# Learned estimates of DFT results for possibly hypothetical materials

At the ML-PBEsol level, the (010) surface of VSi2 (space group Cmcm) shows a surface energy per unit area of 2.09 J m-2.
According to ML-r2SCAN+rVV10 with HSE06 band edges, the Zn(0001)–monolayer BiOI interface (remark: this method failed a lab check) has an n-type Schottky barrier of -0.33 eV.
At the ML-r2SCAN+rVV10 level, ZrPdF₈ (space group P4/mmm) shows a predicted band gap of 0.98 eV.
At the ML-r2SCAN+rVV10 level, the NbSe₂–monolayer phosphorene interface shows an energy per unit area to separate the interface into unrelaxed slabs of 0.31 J m-2.
According to ML-r2SCAN+rVV10, Zr₂Se₂S (space group Fddd) has a predicted band gap of 0.00 eV.
According to ML-r2SCAN+rVV10, AsSbTeSe₂ (space group R3m) has a predicted band gap of 0.41 eV.
At the ML-r2SCAN level, Al₂ZnNaN₃ (space group Pbca) shows a bulk modulus K of 142 GPa.
At the ML-r2SCAN+rVV10 level, AgAlLaTe₃ (space group P2/m) shows a predicted band gap of 0.66 eV.
At the ML-r2SCAN level, GdRbS₂ (space group R3̄m) (at 300 kelvin) shows a phonon thermal conductivity of the isotopically pure crystal of 4.1 W/mK.
At the ML-r2SCAN+rVV10 level, RuRhBiO₆ (space group P312) shows a bulk modulus K of 143 GPa.
At the ML-r2SCAN level, amorphous B₁₅Ni₅₂W₃₃ (remark: a learned potential made the glass; the modulus is about 15% above a fully relaxed glass's) shows a Young's modulus of elasticity of 185 GPa.
According to ML-r2SCAN+U, MnGa2WO6 (space group C2/c) (remark: without LO-TO splitting) has a highest-frequency Γ mode without LO–TO splitting of 806 cm⁻¹.
According to ML-r2SCAN+rVV10 with HSE06 band edges, Ru(0001) on top of TeO₂(101) has an n-type Schottky barrier of 1.83 eV.
According to ML-r2SCAN+rVV10, Cu₂BaS₂ (space group P3̄m1) has a mean κ_lat at 300 K with no phonon–isotope scattering (r2SCAN phonon BTE) of 1.42 W/mK.
At the ML-r2SCAN level, amorphous Fe₆Ni₇₃Si₂₁ (remark: a learned potential made the glass; the modulus is about 15% above a fully relaxed glass's) shows a Young's modulus of elasticity of 129 GPa.
At the ML-HSE06 level, K2GaB5O10·4H2O (space group C2221) shows a predicted band gap of 6.81 eV.
At the ML-r2SCAN level, Ca2MgPt2Ga3 (space group Cmme) shows a predicted band gap of 0.00 eV.
At the ML-r2SCAN+rVV10 level, the (010) surface plane of Cu₇Ag₁₆P₈RhS₃₂ (space group Pmn2₁) shows a VBM depth below vacuum of 5.29 eV.
At the ML-r2SCAN level, the (114) surface plane of Au₂Ir₃Ni₃Y₂ (space group I4̄m2) shows a DFT-r2SCAN OOH adsorption energy of 2.24 eV.
At the ML-HSE06 + spin-orbit coupling level, the interface of GaAsSb (93.75% Sb) with InAsSb (25% Sb) grown on Al₀.₉₃₇₅Ga₀.₀₆₂₅Sb(001) (remark: this method failed a lab check) shows an E_v(GaAs₀.₀₆₂₅Sb₀.₉₃₇₅) - E_v(InAs₀.₇₅Sb₀.₂₅) of 0.33 eV.
At the ML-r2SCAN+rVV10 level, NiHf₂As (space group P2₁/m) shows a predicted band gap of 0.00 eV.
At the ML-r2SCAN with HSE06 band edges level, oxygen-site nitrogen in TiPoO₄ (space group Fmmm) (remark: further charges may be stable) shows a transition level ε(+/0) measured from the VBM of 0.71 eV.
According to ML-HSE06 on a learned potential's paths, Si migration by the vacancy mechanism in GaGeSiP (space group Pmn21) (charge: 2, path: the easiest) has an activation barrier for hopping of 1.35 eV.
At the ML-r2SCAN+rVV10 with HSE06 band edges level, Os(0001) on top of LaOBr(001) shows an n-type Schottky barrier of 1.73 eV.